Machine-learning estimates, not calculations

With surrogate r2SCAN+rVV10, we obtain for PrH2(111) (Fm-3m) with a CoSn2(110) (I4/mcm) overlayer a work per unit area to separate the interface into two free surfaces of 1.44 J/m^2.
Calculations on NbP(101) (I41md) with a Ta2Ni(211) (I4/mcm) overlayer with surrogate r2SCAN+rVV10 yield a work per unit area to separate the interface into two free surfaces of 4.61 J/m^2.
With surrogate r2SCAN+rVV10, we obtain for PdS2(001) (Pbca) with a ScAl3(110) (Pm-3m) overlayer (remark: this method failed a lab check: work of separation) a work per unit area to separate the interface into two free surfaces of 1.6 J/m^2.
With surrogate r2SCAN+rVV10, we obtain for R-3m PtCoO2(01-12) on C2/m CuAl(11-2) a work per unit area to separate the interface into two free surfaces of 2.62 J/m^2.
Calculations on Fd-3m HfMo2(110) on Fm-3m CdF2(110) with surrogate r2SCAN+rVV10 (remark: this method failed a lab check: work of separation) yield a work per unit area to separate the interface into two free surfaces of 3.05 J/m^2.
Calculations on MgPd(110) (Pm-3m) with a TiW(110) (Fd-3m) [bcc (110)] overlayer with surrogate r2SCAN+rVV10 yield a work per unit area to separate the interface into two free surfaces of 3.67 J/m^2.
With surrogate r2SCAN+rVV10, we obtain for Pnma PtSi(011) on Cm ScAl3N4(010) [wurtzite (11-20)] (remark: this method failed a lab check: work of separation) a work per unit area to separate the interface into two free surfaces of 2.25 J/m^2.
With surrogate r2SCAN+rVV10, we obtain for Cmcm YBO3(100) on F-43m ErNiSb(110) a work per unit area to separate the interface into two free surfaces of 1.74 J/m^2.
Calculations on Sb2Te(0001) (P-3m1) with a Cu3Al(100) (Pmmn) overlayer with surrogate r2SCAN+rVV10 yield a work per unit area to separate the interface into two free surfaces of 1.03 J/m^2.
Calculations on Ir(100) (Fm-3m) with an In(001) (I4/mmm) overlayer with surrogate r2SCAN+rVV10 yield a work per unit area to separate the interface into two free surfaces of 3.72 J/m^2.
Calculations on ZrN(100) (Fm-3m) with a Rh2P(110) (Fm-3m) overlayer with surrogate r2SCAN+rVV10 yield a work per unit area to separate the interface into two free surfaces of 2.52 J/m^2.
Calculations on LiH(100) (Fm-3m) with a NbIr(101) (P4/mmm) overlayer with surrogate r2SCAN+rVV10 (remark: this method failed a lab check: work of separation) yield a work per unit area to separate the interface into two free surfaces of 1.48 J/m^2.
Calculations on K2PtCl6(111) (Fm-3m) with a Co2FeSi(111) (Fm-3m) overlayer with surrogate r2SCAN+rVV10 (remark: this method failed a lab check: work of separation) yield a work per unit area to separate the interface into two free surfaces of 1.13 J/m^2.
Calculations on Pm-3m NdCd(110) on I4/mmm HfH2(112) with surrogate r2SCAN+rVV10 yield a work per unit area to separate the interface into two free surfaces of 2.06 J/m^2.
With surrogate r2SCAN+rVV10, we obtain for Pt3Sn(111) bonded to SrMoO4(112) (remark: this method failed a lab check: a work of adhesion's change between two substrates) a reversible work per unit area to separate the interface into two free surfaces of 0.67 J/m^2.
Calculations on CaGe2O5(10-1) (P-1) with a Cd(0001) (P63/mmc) overlayer with surrogate r2SCAN+rVV10 (remark: this method failed a lab check: work of separation) yield a work per unit area to separate the interface into two free surfaces of 0.78 J/m^2.